Surrogate-model predictions

## lanthanum dihydride (111) [Fm-3m]/4H silicon carbide (0001)A junction
ML-predicted r²SCAN+rVV10 results
remark: this method failed a lab check: work of separation
work of interfacial separation: 2.5 J m-2

## R32 Ni3Se2(10-11) on Pm-3m BaSnO3(110)
ML-predicted r²SCAN+rVV10 results
remark: this method failed a lab check: work of separation
work of interfacial separation: 1 J m-2

## zirconium dihydride (112) [I4/mmm]/copper selenophosphate (110) [Pmn21] junction
ML-predicted r²SCAN+rVV10 results
remark: this method failed a lab check: work of separation
work of interfacial separation: 1.5 J m-2

## Pmn21 WTe2(001) on I41/a SrAu2O4(100)
ML-predicted r²SCAN+rVV10 results
remark: this method failed a lab check: work of separation
work of interfacial separation: 0.7 J m-2

## ruthenium dioxide (100) [P42/mnm]/SrNiF6 (11-20) [R-3m] junction
ML-predicted r²SCAN+rVV10 results
remark: this method failed a lab check: work of separation
work of interfacial separation: 0.9 J m-2

## TiAlN2 (001) [P4/mmm] [rock salt (100)]/FeNi3 (111) [Pm-3m] junction
ML-predicted r²SCAN+rVV10 results
work of interfacial separation: 3 J m-2

## P63/mmc Ti2AlN(0001) on P63mc CdBr2(0001)
ML-predicted r²SCAN+rVV10 results
remark: this method failed a lab check: work of separation
work of interfacial separation: 1.6 J m-2

## titanium nitride (001) on a Sn-terminated 211 MAX-structured titanium tin carbide (0001) substrate
ML-predicted r²SCAN+rVV10 results
remark: this method has passed no lab check, and failed one on pairs that react
work of separation (WoS): 1.5 J m-2

## titanium ditelluride (0001) [P-3m1]/calcium iodide (0001) [P-3m1] junction
ML-predicted r²SCAN+rVV10 results
remark: this method failed a lab check: work of separation
work of interfacial separation: 0.2 J m-2

## Ce(111) on LiYF4(101) (scheelite structure)
ML-predicted r²SCAN+rVV10 results
remark: this method failed a lab check: a work of adhesion's change between two substrates
work of separation (WoS): 0.7 J m-2

## thorium oxysulfide (001) [P4/nmm]/silver indium telluride (001) [I-42d] junction
ML-predicted r²SCAN+rVV10 results
work of interfacial separation: 0.5 J m-2

## YbHg (110) [Pm-3m]/sodium telluride (110) [Fm-3m] junction
ML-predicted r²SCAN+rVV10 results
remark: this method failed a lab check: work of separation
work of interfacial separation: 1 J m-2

## F-43m CdSe(100) on I4/mmm Ca4As2O(001)
ML-predicted r²SCAN+rVV10 results
work of interfacial separation: 0.9 J m-2

## zirconia (110) [P21/c]/calcium chloride (010) [Pnnm] junction
ML-predicted r²SCAN+rVV10 results
work of interfacial separation: 0.7 J m-2

## ruthenium (10-10) [P63/mmc]/Co2FeAl (111) [Fm-3m] junction
ML-predicted r²SCAN+rVV10 results
work of interfacial separation: 4.8 J m-2

## Nb6C5 (11-1) [C2/m]/magnesium diboride (10-11) [P6/mmm] junction
ML-predicted r²SCAN+rVV10 results
work of interfacial separation: 2.7 J m-2

## silver (110) [Fm-3m]/lithium (110) [Im-3m] junction
ML-predicted r²SCAN+rVV10 results
work of interfacial separation: 1.9 J m-2

## Fm-3m Au(111) on Pm-3m CuAu3(100)
ML-predicted r²SCAN+rVV10 results
work of interfacial separation: 2.6 J m-2

## zirconia (001) [P42/nmc]/indium arsenide (110) [F-43m] junction
ML-predicted r²SCAN+rVV10 results
work of interfacial separation: 0.6 J m-2

## PtCoO2 (11-20) [R-3m]/samarium (0001) [P63/mmc] junction
ML-predicted r²SCAN+rVV10 results
work of interfacial separation: 4.5 J m-2

## NbIr (101) [P4/mmm]/lanthanum oxysulfide (01-11) [P-3m1] junction
ML-predicted r²SCAN+rVV10 results
remark: this method failed a lab check: work of separation
work of interfacial separation: 1.5 J m-2

## bismuth (01-12) [R-3m]/YGe (111) [Cmcm] junction
ML-predicted r²SCAN+rVV10 results
work of interfacial separation: 1.1 J m-2

## Ti2GaC (0001) [P63/mmc]/ruthenium dioxide (100) [P42/mnm] junction
ML-predicted r²SCAN+rVV10 results
work of interfacial separation: 5.5 J m-2

## YMg (110) [Pm-3m]/scandium monoselenide (100) [Fm-3m] junction
ML-predicted r²SCAN+rVV10 results
work of interfacial separation: 1.3 J m-2